Surrogate-model predictions

When Be on Hf's site next to interstitial Fe in monoclinic HfO2 [P21/c] is calculated with ML-estimated HSE06 hybrid DFT, the binding energy (positive means attraction) for (Be_Hf–Fe_i)^× from Be_Hf′′ + Fe_i^•• is 2.74 eV.